Estimated by a model fitted to DFT

[ML-r²SCAN+rVV10] C40 TaGe2(10-11) on top of rhombohedral KDyS2(10-11) (remark: this method failed a lab check: work of separation): work of separation = 0.86 J/m²
[ML-r²SCAN+rVV10] cubic KZnF3(110) on top of cubic Rb2Se(110): work of separation = 0.75 J/m²
[ML-r²SCAN+rVV10] P21 HfZrO4(10-2) [ferroelectric hafnia (210)] on C2/c BiO2(100): work of separation = 1.19 J/m²
[ML-r²SCAN+rVV10] hexagonal HfB2(0001) on top of cubic LaMg(100): work of separation = 4.03 J/m²
[ML-r²SCAN+rVV10] P-421c Pd4Se(001) on Ibam Ba2ZnBi2(010) (remark: this method failed a lab check: work of separation): work of separation = 2.09 J/m²
[ML-r²SCAN+rVV10] tetragonal WO3(001) on top of trigonal AgScSe2(10-12): work of separation = 0.44 J/m²
[ML-r²SCAN+rVV10] tetragonal Ti5Te4(100) on top of rock-salt KI(100) (remark: this method failed a lab check: work of separation): work of separation = 0.19 J/m²
[ML-r²SCAN+rVV10] L12 Ni3Si(111) on top of perovskite Ti3AlC(100): work of separation = 3.76 J/m²